Surrogate-model predictions

Crystal & Functional & Remark & Work of separation [J m-2] \\
\hline
cubic Si(100)/cubic SnTe(110) interface & estimated r²SCAN+rVV10 & - & 1.14 \\
cubic TmAu(110)/tetragonal YPO4(110) interface & estimated r²SCAN+rVV10 & this method failed a lab check: work of separation & 1.3 \\
cubic ZrW2(111)/cubic TmIn3(100) interface & estimated r²SCAN+rVV10 & - & 3.68 \\
hexagonal Nd(0001)/hexagonal BaAg5(11-21) interface & estimated r²SCAN+rVV10 & - & 1.83 \\
cubic Fe(110)/rhombohedral CaGa2As2(11-20) interface & estimated r²SCAN+rVV10 & this method failed a lab check: work of separation & 2.4 \\
rhombohedral PdCoO2(01-12)/cubic Ta(100) interface & estimated r²SCAN+rVV10 & - & 3.88 \\
cubic CaF2(111)/cubic Li2Se(111) interface & estimated r²SCAN+rVV10 & - & 0.34 \\
Fd-3m TiW(100) [bcc (100)] on Pm-3n Nb3Ge(100) & estimated r²SCAN+rVV10 & - & 4.22 \\
Ir(111)/Y2Si2O7(110) & estimated r²SCAN+rVV10 & this method failed a lab check: a work of adhesion's change between two substrates & 1.09 \\
cubic NiO(100)/rhombohedral GeTe(11-20) interface & estimated r²SCAN+rVV10 & - & 0.82 \\
tetragonal WSi2(101)/tetragonal VNi3(112) interface & estimated r²SCAN+rVV10 & - & 4.75 \\
Ia-3 AgSbF6(100) on Pn-3m SiC2N4(100) & estimated r²SCAN+rVV10 & - & 0.82 \\
I4/mcm W2B(001) on F-43m ZnS(110) & estimated r²SCAN+rVV10 & this method failed a lab check: work of separation & 2.5 \\
tetragonal Sn(100)/orthorhombic PrScO3(001) interface & estimated r²SCAN+rVV10 & this method failed a lab check: work of separation & 0.94 \\
Ccce AuSn4(010) on P63/mmc Hf(0001) & estimated r²SCAN+rVV10 & - & 2.99 \\
trigonal MgBe2N2(0001)/cubic AlAs(111)A interface & estimated r²SCAN+rVV10 & - & 0.85 \\